Surrogate-model predictions

compound	theory	remark	W_sep [J/m²]
Ba2ZnAs2 (010) [Ibam]/barium orthostannate (001) [I4/mmm]	ML-r2SCAN+rVV10	-	0.5
R-3m PtCoO2(0001) on P63/mmc WSe2(0001)	ML-r2SCAN+rVV10	this method failed a lab check: work of separation	2.17
molybdenum mononitride (10-10) [P6_3mc]/ruthenium disulfide (100) [Pa-3]	ML-r2SCAN+rVV10	this method failed a lab check: work of separation	1.81
lead selenide (110) [Fm-3m]/cadmium selenide (11-20) [P6_3mc]	ML-r2SCAN+rVV10	-	0.41
Pm-3m ZrRh3(111) on R-3 ZnSnF6(01-12)	ML-r2SCAN+rVV10	this method failed a lab check: work of separation	0.96
TiAl(101) on W5Si3(101) (W5Si3 structure)	ML-r2SCAN+rVV10	this method has passed no lab check, and failed one on pairs that react	4.03
Pnma Co2Si(101) on P4/mmm MnPt(110)	ML-r2SCAN+rVV10	-	4.11
Ibam Ti6Ge5(011) on P63/mmc Nd(0001)	ML-r2SCAN+rVV10	-	2.42